Approximate values from a learned model for possibly hypothetical materials (not calculations):

With an ML model of a dielectric-dependent hybrid with spin–orbit coupling, we obtain for CaHfO3/NaTa0.5Sb0.5O3 on La0.5Bi0.5Al0.25Lu0.75O3(001) (remark: this method failed a lab check) a VBO (CaHfO3 relative to NaTa0.5Sb0.5O3) of 0.05 eV.
With an ML model of a dielectric-dependent hybrid with spin–orbit coupling, we obtain for Ba0.5Pb0.5Zr0.5Ge0.5O3/CaTiO3 on LaScO3(001) (remark: this method failed a lab check) a VBO (Ba0.5Pb0.5Zr0.5Ge0.5O3 relative to CaTiO3) of 0.24 eV.
Calculations on the β-AlGaO3–β-(AlxGa1−x)2O3 (x = 0.375) heterointerface, coherently strained to (−201)-oriented β-Al1.5Ga0.5O3 with an ML model of a dielectric-dependent hybrid with spin–orbit coupling (remark: this method failed a lab check) yield a VBO (β-AlGaO3 relative to β-Al0.75Ga1.25O3) of -0.08 eV.
Calculations on the PbZrxGe1−xO3 (x = 0.25)–KTaO3 heterointerface, coherently strained to (001)-oriented BaTiO3 with an ML model of a dielectric-dependent hybrid with spin–orbit coupling (remark: this method failed a lab check) yield a VBO (PbZr0.25Ge0.75O3 relative to KTaO3) of 0.83 eV.
With an ML model of a dielectric-dependent hybrid with spin–orbit coupling, we obtain for Y0.5Bi0.5Al0.75Sc0.25O3/LaAlO3 on LaInO3(001) (remark: this method failed a lab check) a VBO (Y0.5Bi0.5Al0.75Sc0.25O3 relative to LaAlO3) of 0.43 eV.
With an ML model of a dielectric-dependent hybrid with spin–orbit coupling, we obtain for the β-Al0.5In0.25Ga1.25O3–β-(AlxIn1−x)2O3 (x = 0.75) heterointerface, coherently strained to (001)-oriented β-Ga2O3 (remark: this method failed a lab check) a VBO (β-Al0.5In0.25Ga1.25O3 relative to β-Al1.5In0.5O3) of 0.34 eV.
With an ML model of a dielectric-dependent hybrid with spin–orbit coupling, we obtain for the YxBi1−xScO3 (x = 0.5)–KNbxSb1−xO3 (x = 0.75) heterointerface, coherently strained to (001)-oriented SrTiO3 (remark: this method failed a lab check) a VBO (Y0.5Bi0.5ScO3 relative to KNb0.75Sb0.25O3) of 1.29 eV.
Calculations on La0.5Y0.5InO3/Ba0.5Sr0.5HfO3 on PbZr0.25Hf0.75O3(001) with an ML model of a dielectric-dependent hybrid with spin–orbit coupling (remark: this method failed a lab check) yield a VBO (La0.5Y0.5InO3 relative to Ba0.5Sr0.5HfO3) of 0.56 eV.
Calculations on AgTa0.25Nb0.75O3/SrZrO3 on Ba0.5Sr0.5HfO3(001) with an ML model of a dielectric-dependent hybrid with spin–orbit coupling (remark: this method failed a lab check) yield a VBO (AgTa0.25Nb0.75O3 relative to SrZrO3) of 1.16 eV.
Calculations on the NaTaO3–Ba0.5Ca0.5Hf0.75Ge0.25O3 heterointerface, coherently strained to (001)-oriented SrTiO3 with an ML model of a dielectric-dependent hybrid with spin–orbit coupling (remark: this method failed a lab check) yield a VBO (NaTaO3 relative to Ba0.5Ca0.5Hf0.75Ge0.25O3) of 0.00 eV.
With an ML model of a dielectric-dependent hybrid with spin–orbit coupling, we obtain for the LaxY1−xScO3 (x = 0.5)–Sr0.5Ca0.5Hf0.25Sn0.75O3 heterointerface, coherently strained to (001)-oriented SrTiO3 (remark: this method failed a lab check) a VBO (La0.5Y0.5ScO3 relative to Sr0.5Ca0.5Hf0.25Sn0.75O3) of 0.83 eV.
With an ML model of a dielectric-dependent hybrid with spin–orbit coupling, we obtain for the KxAg1−xTaO3 (x = 0.5)–Ca0.5Pb0.5Zr0.5Sn0.5O3 heterointerface, coherently strained to (001)-oriented BaZr0.5Sn0.5O3 (remark: this method failed a lab check) a VBO (K0.5Ag0.5TaO3 relative to Ca0.5Pb0.5Zr0.5Sn0.5O3) of -0.40 eV.
With an ML model of a dielectric-dependent hybrid with spin–orbit coupling, we obtain for the LaGaO3–BaxSr1−xTiO3 (x = 0.5) heterointerface, coherently strained to (001)-oriented KNbO3 (remark: this method failed a lab check) a VBO (LaGaO3 relative to Ba0.5Sr0.5TiO3) of -0.31 eV.
With an ML model of a dielectric-dependent hybrid with spin–orbit coupling, we obtain for the AgTaO3–LaAlxSc1−xO3 (x = 0.25) heterointerface, coherently strained to (001)-oriented LaScO3 (remark: this method failed a lab check) a VBO (AgTaO3 relative to LaAl0.25Sc0.75O3) of 0.64 eV.
With an ML model of a dielectric-dependent hybrid with spin–orbit coupling, we obtain for the Ba0.5Pb0.5Sn0.5Ti0.5O3–Ca0.5Pb0.5Sn0.5Ti0.5O3 heterointerface, coherently strained to (001)-oriented LaInO3 (remark: this method failed a lab check) a VBO (Ba0.5Pb0.5Sn0.5Ti0.5O3 relative to Ca0.5Pb0.5Sn0.5Ti0.5O3) of -0.53 eV.
With an ML model of a dielectric-dependent hybrid with spin–orbit coupling, we obtain for the SrHfO3–PbHfO3 heterointerface, coherently strained to (001)-oriented BaTiO3 (remark: this method failed a lab check) a VBO (SrHfO3 relative to PbHfO3) of -1.16 eV.